# Learned estimates of DFT results (not simulated directly)

Within ML-r2SCAN with HSE06's shift, a-Zn0.55W0.25Si0.2O1.7 (remark: a learned potential made the glass; this method failed a lab check) is found to have an estimated optical band gap (Tauc) of 4.25 eV.
Within ML-HSE, ZrPdZn (space group Pnma) is found to have an estimated band gap of 0.00 eV.
A vacancy on the Te sublattice (V_Te) in Mg2CdHg2Te5 (space group Cmc21) was studied in ML-DD-RSH-CAM (remark: further charges may be stable), where its acceptor ionization energy (0/-1) equals 1.62 eV.
Within ML-r²SCAN, a (20-1)-oriented surface of CaScMg4 (space group C2/m) is found to have a work function of 3.22 eV.
Within ML-r2SCAN+rVV10, the dilute limit of Al doping in arsenic (space group P63/mmc) is found to have a solution enthalpy referenced to the pure solute element of 0.10 eV.
a-Hf0.58Ta0.36Sc0.06O2.15 was studied in ML-r2SCAN+rVV10 (remark: a learned potential made the glass), where its volumetric mass density equals 8.62 g/cm^3.
Within ML-r²SCAN, barium gadolinium fluoride (space group C2/c) is found to have a hole eff. mass of 10.9 m₀.
amorphous Y69Mg31 oxide was studied in ML-r2SCAN+rVV10 (remark: a learned potential made the glass), where its E-modulus equals 113 GPa.
Within ML-r2SCAN+rVV10 with HSE06 band edges, ML SnS in contact with Ca2N (remark: this method failed a lab check) is found to have a Φ_Bn of 0.87 eV.
A substitutional Gd impurity at the Ca site (Gd_Ca) in monocalcium aluminate (space group P21/m) was studied in ML-r2SCAN with HSE06 band edges (remark: further charges may be stable; 4f levels left out), where its ε(+1/0) − E_v equals 6.06 eV.
Within an ML model of a dielectric-dependent hybrid + SOC, the KNbO3–Ba0.5Pb0.5Sn0.25Ti0.75O3 heterointerface grown on YLuO3(001) (remark: this method failed a lab check) is found to have a valence band lineup (KNbO3 measured from Ba0.5Pb0.5Sn0.25Ti0.75O3) of -0.29 eV.
the In0.25Al0.375Ga0.375As–CdSSe (43.75% Se) heterointerface grown on Zn0.625Cd0.375Se(001) was studied in ML-HSE06 + SOC (remark: this method failed a lab check), where its conduction band lineup (CdS0.5625Se0.4375 measured from In0.25Al0.375Ga0.375As) equals -0.60 eV.
Within ML-r2SCAN+rVV10 with HSE06 band edges, α-BiTaO4 (010) covered by monoclinic YTaO4 (001) is found to have a valence band lineup (YTaO4 measured from BiTaO4) of -2.29 eV.
Ni2Be3Al (space group R-3m) was studied in ML-GGA-PBEsol, where its room-temperature resistivity equals 8.7 μΩ cm.
LiIr2Ge (space group Fm-3m) was studied in ML-r²SCAN, where its room-temperature resistivity equals 3.95 μΩ cm.
Within an ML model of the study of a defect (r2SCAN+rVV10, against HSE06's band edges, with one trapped carrier's self-interaction removed), a substitutional Cu impurity at the Cd site (Cu_Cd) in MgCdSe2 (space group P-4m2) (remark: further charges may be stable) is found to have a defect formation energy at mid-gap under the most favorable growth conditions of 0.58 eV.
Within ML-RPBE, a (221)-oriented surface of Ir2AlB2 (space group Cmmm) is found to have an E_ad of N using RPBE of -0.30 eV.
hexagonal ZnO (11-20) covered by cubic PrB6 (111) was studied in ML-r2SCAN+rVV10 (remark: this method failed a lab check), where its ideal work of separation (W_sep) equals 1.40 J/m².
the β-(Al0.25Ga0.75)2O3–β-Al0.75In0.5Ga0.75O3 heterointerface grown on β-Al0.5Ga1.5O3(−201) was studied in an ML model of a dielectric-dependent hybrid + SOC (remark: this method failed a lab check), where its conduction band lineup (β-Al0.75In0.5Ga0.75O3 measured from β-Al0.5Ga1.5O3) equals -0.21 eV.
N on O's site in SrSnTeO6 (space group P312) was studied in ML-r2SCAN with HSE06 band edges (remark: further charges may be stable), where its acceptor ionization energy (0/-1) equals 3.08 eV.
Within ML-r²SCAN, the GaN (000-1)–Sr interface is found to have a specific interfacial energy of 0.45 J/m².
Within ML-r²SCAN, BaOsRhAs2 (space group I-4m2) is found to have a plasma frequency of 3.39 eV.
zinc-blende AlSb (111)B covered by tetragonal Cu2ZnGeS4 (110) was studied in ML-r2SCAN+rVV10 (remark: this method failed a lab check), where its ideal work of separation (W_sep) equals 1.01 J/m².
MgNiPt2O6 (space group Cmmm) was studied in ML-r2SCAN+U+rVV10, where its incompressibility equals 214 GPa.